Learned estimates of DFT results for known or invented materials

Calculations on Cu(111) on top of Y2SiO5(−111) (X2 oxyorthosilicate structure) with ML-r2SCAN+rVV10 with HSE06 band edges yield an n-type barrier height of 3.05 eV.